Estimates for ideal, clean interfaces

B2 YAg(100) grown on chalcopyrite AgGaTe2(110) by estimated r2SCAN+rVV10 (remark: this method failed a lab check: work of separation) → work of separation W_sep 2.3 J m⁻²
trigonal Zr5Te6(11-20) grown on tetragonal MoO2(001) by estimated r2SCAN+rVV10 → work of separation W_sep 2.3 J m⁻²
Tl(0001) on B-ended ScB2(11−21) (aluminium diboride structure) by estimated r2SCAN+rVV10 (remark: this method has passed no lab check, and failed one on pairs that react) → work of separation W_sep 1.4 J m⁻²
cubic LaPb3(110) grown on orthorhombic SrZrO3(001) by estimated r2SCAN+rVV10 (remark: this method failed a lab check: work of separation) → work of separation W_sep 1 J m⁻²